ML-r²SCAN+rVV10 predicts that orthorhombic Cs3PS4 [Pnma, #62] (at 300 kelvin) has an isotopically pure lattice thermal conductivity of 0.37 W/(m K).